Approximate values: calculated results with some random noise added.

The approximate DFT (r2SCAN) solute-vacancy binding energy (positive if they attract) for diffusion of W-site Ti via W vacancies in W (tungsten) is 0.01 eV.
Turning to In(101) on a Ni2Si(210) (Co2Si structure) substrate, the approximate r2SCAN+rVV10 work of separation amounts to 1.6 J/m².
For a Na–vacancy defect pair (Na_{Ca}–V_{Ca}) in CaF2 (calcium fluoride) (#225) (remark: Na_Ca–v_Ca(-3) may not be converged), the binding energy (positive if they attract) (Na_Ca(-1) + v_Ca(-2) → Na_Ca–v_Ca(-3)) expected from approximate PBE0 is about -1.2 eV.
Estimated binding energy (positive if they attract) (Ga_Ge(0) + Ga_Ge(0) → Ga_Ge–Ga_Ge(0)) for a Ga–Ga defect pair (Ga_{Ge}–Ga_{Ge}) in rutile germanium dioxide (approximate PBE0): -0.3 eV.
Using approximate DFT (r2SCAN), we find that the segregation energy at the deepest site for platinum containing dissolved selenium at 750 kelvin is about -1.3 eV.
Property: hole barrier; system: Ni3Ge on InP(001) (remark: this method failed its lab check); approximate r2SCAN with HSE06 band edges value: about -0.17 eV.
For a system consisting of an Al–vacancy defect pair (Al_{Zr}–V_{O}) in m-zirconia, the approximate DFT (r2SCAN) transition level above valence band (+2/+1) is about -0.1 eV.
Checked the approximate hybrid DFT (HSE06) migration barrier (in all three dimensions) for Ag_{i} diffusion in CdTe (cadmium telluride) (q = +1) and got about 0.00 eV.
For the shift of the electron barrier for the Al-for-Ge substitution at plane 5, site 3 (1 Ge + 3 Si coordination) in a-Ti0.50(Si,Ge)0.50-on-Si0.5Ge0.5 contact sample 13, the approximate HSE06+SOC value is about 0.60 eV.
What does approximate DFT (r2SCAN) give for the segregation energy at the deepest site of Zn in Ir at 900 K? -0.73 eV.
The approximate DFT (r2SCAN) number for the solute-vacancy binding energy (positive if they attract) of diffusion of Ni-site Mn via Ni vacancies in Ni (nickel) is 0.0 eV.
